Estimates, from a fitted model

# ML-estimated thermal conductivity λ [W/m·K]; ML-estimated hardness [GPa]; ML-estimated coefficient of thermal expansion [×10⁻⁶ K⁻¹]
Mn3Br2O2 = 2.37, 2.27, 15.1
In2S1.1Se1.9 = 1.48, 1.72, 10.9
Fe2CO4 = 3.07, 3.92, 11.4
BeSnAs2 = 11.1, 6.0, 6.4
K2SmCoF8 = 1.31, 2.51, 20.1
Nb0.9Hf0.1N1.06 = 14.1, 20.7, 7.1
Si3Al4 = 8.2, 4.99, 10.0
VCu3Se0.67S3.33 = 2.90, 3.37, 11.1